compound; method; remark; result
Cmcm HfGe2(010) on Pnma SrZrO3(001); ML-r2SCAN+rVV10 with HSE06 band edges; this method failed a lab check; n-type Schottky barrier height 0.9 eV
non-crystalline Ga0.14Sb0.23Se0.63; ML-r2SCAN+D3; a learned potential made the glass; per-atom formation energy -0.3 eV per atom